Surrogate-model predictions

With ML-estimated r²SCAN+rVV10, we obtain for R-3c Ga2O3(01-12) on I41/a BaWO4(101) a work per unit area to separate the interface into two free surfaces of 0.8 J/m².